Sn3Ge2Te6 (space group R-3c, no. 167)
functional: ML-HSE06
predicted electronic band gap: 0.0 eV

Mg2V4B10F (space group C2/m, no. 12)
functional: ML-HSE06
predicted electronic band gap: 0.0 eV

Ba2Li3Yb3Sn5As2 (space group R3m, no. 160)
functional: ML-HSE06
predicted electronic band gap: 0.0 eV

palladium sulfide (Pd2S3) (space group Pmmn, no. 59)
functional: ML-DD-r2SCANH with spin-orbit coupling
predicted electronic band gap: 1.1 eV

calcium plutonium oxide (CaPuO5) (space group C2/c, no. 15)
functional: ML-HSE06
predicted electronic band gap: 2.5 eV

titanium tin molybdenum oxide (Ti8Sn2MoO22) (space group Pnma, no. 62)
functional: ML-HSE06
predicted electronic band gap: 1.6 eV

La2Ta2Ti5ZnO4 (space group P-4m2)
functional: ML-HSE06
predicted electronic band gap: 0.0 eV

Mg2In2Se5 (space group Pm)
functional: ML-GW (G0W0@r2SCAN)
predicted electronic band gap: 1.9 eV

Sr2P6O17 (space group P4322, no. 95)
functional: an ML model of an optimally tuned hybrid with spin-orbit coupling
predicted electronic band gap: 9.7 eV

chalcopyrite-ordered Ga2AsSb
functional: ML-HSE06
predicted electronic band gap: 0.9 eV

Bi6SbAsO6 (space group R3m)
functional: ML-HSE06+D3
predicted electronic band gap: 0.2 eV

Cs2LiBiBr6 (space group P42/mbc)
functional: ML-HSE06
predicted electronic band gap: 3.5 eV

thallium scandium oxide (TlSc3O6) (space group R-3, no. 148)
functional: ML-DD-r2SCANH with spin-orbit coupling
predicted electronic band gap: 4.8 eV

barium zirconium niobium oxide (Ba3ZrNb4O15) (space group P4/mbm, no. 127)
functional: ML-HSE06
predicted electronic band gap: 3.2 eV

francium lanthanum telluride (FrLaTe2) (space group R-3m, no. 166)
functional: ML-HSEsol
predicted electronic band gap: 2.2 eV

C14H20O2S (space group P1, no. 1)
functional: ML-HSE06
predicted electronic band gap: 4.9 eV